Surrogate-model predictions for materials that may not exist (not calculations)

ML-QSGW run on DyBO3 in R-3c, no. 167 (remark: 4f levels left out) finished: estimated band gap Eg = 9.5 eV
ML-HSE06 run on Ca3Mg2As2Te2 in P-3m1, no. 164 finished: estimated band gap Eg = 2.0 eV
ML-HSE06 run on Ga2Sn2BiSbO9 in Pca2_1, no. 29 finished: estimated band gap Eg = 2.8 eV
ML-HSE06 run on NiTa3S6 in P6_322, no. 182 finished: estimated band gap Eg = 0.0 eV
an ML model of an optimally tuned hybrid with spin-orbit coupling run on KYTeS in P3m1 finished: estimated band gap Eg = 2.6 eV
ML-HSE06 run on C2H8N6NiS2 in P2_1/c, no. 14 finished: estimated band gap Eg = 3.7 eV
ML-HSE06 run on In3AsP2 in I-4m2, no. 119 finished: estimated band gap Eg = 1.0 eV
ML-HSE06 run on RbSnBrCl2 in P-4m2, no. 115 finished: estimated band gap Eg = 1.7 eV
ML-HSE06 run on Pt3Te7 in P-3 finished: estimated band gap Eg = 0.0 eV
ML-HSE06 run on Rb2As2UO6 in P-4m2, no. 115 finished: estimated band gap Eg = 3.2 eV
ML-HSE06 run on Rb2Cr3As3 in P-6m2, no. 187 finished: estimated band gap Eg = 0.0 eV
ML-HSE06 run on Zr8C3N4 in R-3m, no. 166 finished: estimated band gap Eg = 0.0 eV
ML-HSE06 run on MgNiNpO6 in C2/c, no. 15 finished: estimated band gap Eg = 2.3 eV
ML-HSE06 run on InAg2HgTe2Se in P3m1 finished: estimated band gap Eg = 0.0 eV
ML-HSE06 run on CsYPoSe in P31c finished: estimated band gap Eg = 1.6 eV
ML-HSE06 run on GdBi5Ge6Te15 in P31m, no. 157 finished: estimated band gap Eg = 1.2 eV
ML-DD-r2SCANH with spin-orbit coupling run on Ca5Ga2P6 in Pbam finished: estimated band gap Eg = 1.1 eV
ML-DD-r2SCANH with spin-orbit coupling run on Ti(CO3)2 in Pa-3, no. 205 finished: estimated band gap Eg = 5.2 eV
ML-HSE06 run on CsAgPtF6 in P312, no. 149 finished: estimated band gap Eg = 4.4 eV
ML-DD-r2SCANH with spin-orbit coupling run on ErIn(BO3)2 in R-3, no. 148 (remark: 4f levels left out) finished: estimated band gap Eg = 7.4 eV
ML-HSE06 run on Sr12Hf4P6S13 in Pbcm finished: estimated band gap Eg = 1.1 eV
ML-HSE06 run on Hf2CoVSb4 in C2/m finished: estimated band gap Eg = 0.0 eV
ML-HSE06 run on KAmF5 in C2/c, no. 15 finished: estimated band gap Eg = 3.2 eV
ML-HSE06 run on Rb2Sn3 in Cmc2_1, no. 36 finished: estimated band gap Eg = 0.6 eV